A fitted model's guesses for materials that may not exist (not calculations)

LuRh3C (Pm-3m) | ML-DFT (r2SCAN) | unscreened plasma energy of free electrons 1.74 eV
Ba4Cu7Pd8 (I4/mmm) | ML-DFT (r2SCAN) | unscreened plasma energy of free electrons 3.04 eV
YRhSi3 (I4mm) | ML-DFT (r2SCAN) | unscreened plasma energy of free electrons 4.40 eV
Sc2MgAl3 (P-3m1) | ML-DFT (r2SCAN) | unscreened plasma energy of free electrons 3.78 eV
Ca2LaNb3Al30Zn9 (Pmmm) | ML-DFT (r2SCAN) | unscreened plasma energy of free electrons 3.68 eV
BaMnGe2Si (I4mm) | ML-DFT (r2SCAN) | unscreened plasma energy of free electrons 3.70 eV
ScHf2Mn9 (P1) | ML-DFT (r2SCAN) | unscreened plasma energy of free electrons 1.27 eV
BaCuSn (P21/c) | ML-DFT (r2SCAN) | unscreened plasma energy of free electrons 1.72 eV